Surrogate-model predictions for materials that may not exist (not calculations).

[ML-r²SCAN+U] CoInTeO6 (space group P42nm): tensile modulus = 251 GPa
[ML-r²SCAN] Hf4Mg2V8PdN9 (space group No. 119): tensile modulus = 340 GPa
[ML-r²SCAN] Rb2CdGeO4 (space group I-42m): tensile modulus = 54 GPa
[ML-r²SCAN+D4] RbNbO3 (space group No. 167): tensile modulus = 136 GPa